Estimated by a model fitted to DFT

Crystal	Functional	Ideal work of separation [J/m^2]
P6/mmm NbB2(10-11) on P-3m1 Sb2Te(0001)	ML-estimated r2SCAN+rVV10	0.88